Neural-network predictions for real and hypothetical materials (not first-principles results)

We ran ML-r2SCAN+rVV10 on Tl(0001) on Ti2N(111) (remark: this method failed a lab check) and found that its work of separation is 1.42 J/m². When K(110) on V-terminated V3Si(001) is calculated with ML-r2SCAN+rVV10 (remark: this method failed a lab check), the work of separation is 1.07 J/m². We ran ML-r2SCAN+rVV10 on Ru(0001) on YB2(10−11) (remark: this method failed a lab check) and found that its work of separation is 3.75 J/m². When TiAl(101) on C54-type TiSi2(010) is calculated with ML-r2SCAN+rVV10 (remark: this method failed a lab check), the work of separation is 3.40 J/m².